Estimated by a model fitted to DFT

At the ML-predicted r2SCAN+rVV10 level, the Ni₅Ge₃(110)/Pd₂B(101) interface shows a work of separation of 2.9 J m-2.